Estimates from a network trained on simulations for real and hypothetical materials (not first-principles results).

ML-r²SCAN gives tetragonal Rh₄Pt₉MoTa₁₈ (No. 123) a spin polarisation of current of 0 %.

ML-r²SCAN gives tetragonal Pd₅Co₆ZnHf₁₆Ba₄ (No. 119) a spin polarisation of current of 7 %.

ML-r²SCAN predicts that Ni9GaGe2 (P4/mmm) has a spin polarisation of current of 8 %.

ML-r²SCAN predicts that monoclinic Cu₃Rh₂Ni₂ (No. 12) has a spin polarisation of current of 39 %.

ML-r2SCAN+rVV10 gives CuNiS2 (P-1) a spin polarisation of current of 27 %.

ML-r2SCAN+rVV10 predicts that monoclinic Pt₂NiSe₂ (No. 11) has a spin polarisation of current of 19 %.

ML-r²SCAN predicts that tetragonal CuIn₂O₂ (No. 139) has a spin polarisation of current of -10 %.

ML-r²SCAN gives TaCu3Co8 (R3m) a spin polarisation of current of 46 %.

ML-r²SCAN gives orthorhombic Pd₃CoY₄ (No. 25) a spin polarisation of current of 13 %.

ML-r²SCAN gives monoclinic Ru₂Ni₃TiTaSc₂ (No. 12) a spin polarisation of current of 3 %.

ML-r2SCAN+U gives tetragonal TaMnMgO₆ (No. 102) a spin polarisation of current of 97 %.

ML-r²SCAN gives tetragonal Mo₃NiCu₉ScZr₆ (No. 123) a spin polarisation of current of -8 %.

ML-r²SCAN gives tetragonal SnFe₇Nb₇Ti (No. 123) a spin polarisation of current of 22 %.

ML-r²SCAN predicts that tetragonal Al₂ReWGe₂ (No. 99) has a spin polarisation of current of -15 %.

ML-r²SCAN predicts that tetragonal NiCa (No. 129) has a spin polarisation of current of 18 %.

ML-r²SCAN predicts that orthorhombic NiCu₃Y₂ (No. 25) has a spin polarisation of current of 5 %.